Values estimated by a neural network for known or invented materials.

Formula & Space group & Functional & Remark & Result \\
\hline
BeCr4Se8 & F-43m, no. 216 & ML-r²SCAN & without LO-TO splitting & highest-frequency Γ mode without LO–TO splitting 384 cm⁻¹ \\
ZrOs2 on 6H-SiC(000-1) & - & ML-r2SCAN with HSE06 band edges & this method failed a lab check & Schottky barrier height for electrons 1.22 eV \\